Estimates for ideal, clean interfaces

ML-estimated r2SCAN+rVV10 run on orthorhombic BaBr2(100) on a cubic Bi12SiO20(100) substrate finished: interface separation energy = 0.55 J m-2
ML-estimated r2SCAN+rVV10 run on TaN(10-10) [P-6m2] on a cubic MgPd(100) substrate finished: interface separation energy = 2.32 J m-2
ML-estimated r2SCAN+rVV10 run on CoAl(110) on SrMoO4(001) (scheelite structure) (remark: this method failed a lab check: a work of adhesion's change between two substrates) finished: work of interfacial separation per unit area = 0.76 J m-2
ML-estimated r2SCAN+rVV10 run on I4/mcm Ni2B(101) on P-421c Pd4Se(100) finished: interface separation energy = 3.69 J m-2
ML-estimated r2SCAN+rVV10 run on tetragonal CuMnAs(001) on a tetragonal ZnSnP2(100) substrate (remark: this method failed a lab check: work of separation) finished: interface separation energy = 1.84 J m-2
ML-estimated r2SCAN+rVV10 run on orthorhombic Ti9Se2(010) on a tetragonal BaTe2(112) substrate (remark: this method failed a lab check: work of separation) finished: interface separation energy = 1.84 J m-2
ML-estimated r2SCAN+rVV10 run on cubic V3Si(110) on a rhombohedral RbHoS2(10-11) substrate (remark: this method failed a lab check: work of separation) finished: interface separation energy = 1.8 J m-2
ML-estimated r2SCAN+rVV10 run on Na(110) in contact with ZnWO4(010) (remark: this method failed a lab check: a work of adhesion's change between two substrates) finished: work of interfacial separation per unit area = 0.95 J m-2
ML-estimated r2SCAN+rVV10 run on cubic PdAs2(110) on an orthorhombic Pb3O4(100) substrate (remark: this method failed a lab check: work of separation) finished: interface separation energy = 0.85 J m-2
ML-estimated r2SCAN+rVV10 run on NiAl(110) on Pb-ended PbTiO3(100) (tetragonal perovskite structure) (remark: this method failed a lab check: a work of adhesion's change between two substrates) finished: work of interfacial separation per unit area = 1.1 J m-2
ML-estimated r2SCAN+rVV10 run on hexagonal GaN(11-20) on an orthorhombic CsS(011) substrate finished: interface separation energy = 0.53 J m-2
ML-estimated r2SCAN+rVV10 run on trigonal Ho2O2Se(0001) on a monoclinic BiO2(111) substrate finished: interface separation energy = 1.77 J m-2